{"compound": "tetragonal Cu2CdO4", "space_group": "I4_1/a", "system": "at T = 300 K", "method": "ML-DFT (r2SCAN)", "constant-volume volumetric heat capacity ρc_v [MJ/(m³ K)]": 2.97}
{"compound": "TaCu5Ni5W", "space_group": "C2/m", "method": "ML-DFT (r2SCAN)", "ρλ product along the least favorable axis [×10⁻¹⁶ Ω m²]": 23.8}
{"compound": "U3In2(SeO3)6", "space_group": "R-3c", "method": "ML-r2SCAN + SOC", "spin-splitting energy ΔE (VB) [meV]": 0.00}
{"compound": "orthorhombic LaMgSi", "space_group": "Pnma", "method": "ML-DFT (r2SCAN)", "energy of the lowest-lying plasmon [eV]": 13.1}
{"compound": "NaSr3Ca3(BO3)3F4", "space_group": "R3m", "method": "ML-DFT (r2SCAN)", "shear sound velocity [km/s]": 3.03}
{"compound": "tetragonal BeSnP2", "space_group": "I-42d", "system": "P-site C (CP), at the chemical potential limit most favorable to the defect", "method": "ML-r2SCAN with HSE06 band edges", "remark": "further charges may be stable", "formation energy at the VBM for charge state 0 [eV]": 2.97}
{"compound": "junction between Al0.5Ga0.5As0.4375P0.5625 and Si0.65625Ge0.34375, pseudomorphic on Si(001)", "method": "ML-HSE06 + SOC", "predicted bandgap of Si0.65625Ge0.34375 [eV]": 0.92}
{"compound": "tetragonal Fe2TeBr2", "space_group": "I-4m2", "method": "ML-r2SCAN+rVV10", "Young's modulus [GPa]": 25.7}
{"compound": "rhombohedral Bi2Se2S", "space_group": "R-3m", "method": "ML-r2SCAN+rVV10 shifted to the HSE06 gap", "absorption coefficient at 589 nm from direct transitions [per μm]": 15.0}
{"compound": "cubic AlCr2Se4", "space_group": "Fd-3m", "method": "ML-DFT (r2SCAN)", "reflectance at 633 nm [%]": 22.6}
{"compound": "Mg5Cd5Te4Se4S2", "space_group": "P-1", "method": "ML-r2SCAN + SOC", "spin-splitting energy ΔE (VB) [meV]": 0.00}
{"compound": "trigonal TlSrIO6", "space_group": "P-31c", "method": "ML-DFT (r2SCAN)", "hole eff. mass (ab plane) [m₀]": 9.5}
{"compound": "Eu4Sn5Sb5Pt6", "space_group": "Imma", "method": "ML-DFT-PBEsol", "energy advantage of parallel spin alignment over the best alternative arrangement [meV per magnetic atom]": -4}
{"compound": "Ca8Ga12Ni7Ag", "space_group": "P21/m", "method": "ML-DFT (r2SCAN)", "elastic constant C13 [GPa]": 44}
{"compound": "triclinic C12H18", "space_group": "P-1", "method": "ML-r2SCAN+rVV10", "mass per unit volume [g cm⁻³]": 1.31}
{"compound": "tetragonal CuGa6Sn", "space_group": "P4/mmm", "method": "ML-DFT (r2SCAN)", "minimum principal-axis bare plasma energy ħω_p,min [eV]": 8.53}